Estimates, from a fitted model

# ML-estimated Young modulus [GPa]; ML-estimated average atomic volume [Å³]
BaSm2Al2Se7 | 61 26.6
Nb2Hg4O9 | 64 14.35
Er0.33Ca4.67Ge4 | 76 25.7
TaFeO | 290 11.67
Lu1.62Tm0.03Ni21B6 | 230 10.37
ScB2C2 (P4/mbm) | 270 9.22
GaNi2F | 120 11.62
V0.4Nb0.6N | 450 9.93
H10C3ClN | 14 9.33
Ta6Ni5 | 270 14.37
GaSnTe3 | 36 31.8
Ta0.33Nb0.3015Pd0.0335Al0.335 | 240 16.89
NbN0.8918S0.0882 | 360 11.41
Si2Os | 300 13.99
PrHo2NbS7 | 100 21.0
Ta0.19V0.81C | 470 9.62
ZnTiNi2Bi0.2Sb1.8 | 130 17.58
HfZrTaTiCrC5 | 430 11.18
AlFe3N | 330 10.35
Cu0.91Fe0.09 | 140 11.92
Na6NCl3 | 40 21.4
NiB2 | 290 7.75
Mo0.7Co2.3 | 300 11.69
Ti4Co3ClO14 | 120 12.05